Estimates, from a fitted model

For each compound: ML-estimated static dielectric constant; ML-estimated volume per atom [Å³ per atom]; ML-estimated θ_D [K]
DyO3Sr (P63cm) is 17.4 15.37 384
Na3Al0.2Fe0.8F6 is 6.3 12.59 421
Li2Ce2TeS4 is 16.3 23.0 270
Li15SV2N9 is 11.9 9.92 645
Eu2Ti(SiO4)2 is 12.2 13.58 433
LiCsH4P2S2O6 is 6.1 14.69 267
Sr2HfSnO6 (P4mm) is 19.9 13.53 477
Rb7PbBr9 is 6.6 39.9 125
SrLaGaSe4 is 13.4 27.9 213
Pr2Ge2W2O13 is 21.3 13.01 395
CaMgSi0.4Ge1.6O6 is 9.5 11.70 537
Ba2La3NbSi2O13 is 16.0 15.19 395
Y3Si2C5BrO18 is 7.0 13.39 460
LaHfTaO6 is 35.8 13.51 408
Ca3Ta2ZnO9 is 29.4 12.14 430
ZrMnO3 is 20.0 11.99 522